Estimated by a model fitted to DFT

formula, method, remark, work of separation [J/m²]
TiN(001) on HfSi2(101) (C49 structure), estimated r²SCAN+rVV10, "this method has passed no lab check, and failed one on pairs that react", 1.5